Al$_2$InCoO$_6$ [I4/mmm, no. 139] was studied in ML-r2SCAN+U, where its electron density-of-states effective mass equals 11.4 m0.
Within ML-r2SCAN+U shifted to the HSE06 gap, MgLi$_3$Rb$_3$F$_8$ [Pmmm, no. 47] is found to have a direct-transition absorption onset at α = 10 × 10⁴ cm⁻¹ of 9.86 eV.
Mn$_3$ZrErK$_2$O$_{10}$ [P-1, no. 2] was studied in ML-r2SCAN shifted to the HSE06 gap, where its Abbe number equals 10.2.
Within ML-r²SCAN, MnCoCuS$_4$ [P4/mmm, no. 123] is found to have a maximum Drude plasma frequency of 1.91 eV.